Machine-learning estimates, not calculations

{"formula": "4H-SiC", "case": "Fe_Si-Mg_C pair", "xc": "ML-estimated HSE06", "binding energy associated with Fe_Si(0) + Mg_C(+1) → Fe_Si–Mg_C(+1) [eV]": 2.07}
{"formula": "α-Al2O3", "case": "single Cu interstitial directly beside the Zr_Al substitutional defect", "xc": "estimated HSE06", "defect-pair binding energy for Zr_Al(0) + Cu_i(-1) → Zr_Al–Cu_i(-1) [eV]": 1.66}
{"formula": "monoclinic HfO2", "case": "C_i defect immediately neighbouring F substituting for O", "xc": "ML-estimated HSE06", "binding energy with pair and constituents neutral [eV]": 2.47}